# ML estimates (not calculations)

According to ML-r²SCAN+rVV10, amorphous silicon strontium oxynitride (Si0.63Sr0.37O1.206N0.283) (remark: a learned potential made the glass) has a mass density (ρ) of 3.40 g/cm³.

At the ML-r²SCAN+rVV10 level, amorphous Si0.52Te0.29Bi0.19O1.9 (remark: a learned potential made the glass) shows a mass density (ρ) of 4.64 g/cm³.